Surrogate-model predictions

- 4H-SiC, substitutional Sc on the C site in the first coordination shell of N at an interstitial site: ML-HSE06 (remark: shallow levels aren't counted) E(+1/0) − E_VBM 1.36 eV